Machine-learning estimates, not calculations

Co2FeAl(111)/α-W(111) junction | surrogate r²SCAN+rVV10 | ideal work of separation 5.09 J/m2
Pnma ThS2(001) on P63mc CdSe(11-20) | surrogate r²SCAN+rVV10 | ideal work of separation 0.53 J/m2